Estimates, from a fitted model

# ML-estimated band gap [electronvolts]
NaEr0.25Ho0.75S2 = 3.82
KCu2BiO3 = 1.98
K3GaTe3 = 2.23
LiGe5BO12 = 5.27
TlHo(AsO3)2 = 3.54
Rb4Sn3PbI12 (Pnma, no. 62) = 1.41
HfS0.54Se1.46 = 1.33
AuRbSe2 = 1.40
Zn0.2Hg0.8Se = 0.40
Y1.15In0.85O3 = 3.89
NiO0.8722S0.0178 = 3.47
Cs2Zn0.3Cd2.7Te4 = 2.34
Mg0.13Fe0.87CO3 = 3.47
Pnnm CaPr2Ti3O10 = 3.31
PbBi0.41Sb1.59Te4 = 0.21
AgSn5Te8 = 0.36
Na3Sc0.95Cr0.05B2O6 = 4.69
P0.9Ge0.1 = 1.25
Pb0.9TeY0.1 = 0.41
Ba0.96Sr0.04Se = 3.49
P21/c Mg3Ta2S9 = 1.84
Mn0.75Ni0.25Se = 1.34
Sr2Li3ZnSb3 = 1.08
RbAsSe6 = 1.79
BiNaOS = 1.46
Li2EuSiS4 = 2.68
CsZn6Ga5HgTe15 = 1.54
Ga5SnSb3S = 0.60
Zn0.2Mn0.8Ga2Se4 = 2.51
InCu0.99Ag0.01GeSe4 = 1.44
Ba2SiS2Se2 = 3.38
EuAg2SiSe4 = 1.96